Machine-learned estimates follow: all values approximate what the named method would give, and none is a calculation or measurement. Some random noise has been added.

Next is an extra Hf atom between lattice sites in the interfacial region of CaGe/Si (001) (remark: an idealized interface), where ML-estimated r²SCAN puts the dopant segregation energy at about -1.3 eV.
The ML-estimated r²SCAN data give the bulk-to-interface transfer energy (dopant energy at the best interface site minus that in the semiconductor) for interstitial Pt at the boundary between Si (110) and a film of Y2Au (remark: an idealized interface) as -2.2 eV.
ML-estimated r²SCAN | a single Si atom replacing Ge at the interface between Ca5Si3 and Ge (111) (remark: an idealized interface) | segregation energy (energy change on moving the dopant from inside the semiconductor to its most stable interface site) | 0.20 eV
ML-estimated r²SCAN puts the segregation energy (negative when the best interface site is more stable than a site inside the semiconductor) for the Al (fcc)/Si (110) interface with P occupying one Si site (remark: an idealized interface) at about -1.4 eV.
The ML-estimated r²SCAN prediction for the minimum segregation energy (interface minus semiconductor interior, at the most favourable site) of C on a host lattice site in the interfacial region of YRh2/Si (001) (remark: an idealized interface) is -1.41 eV.
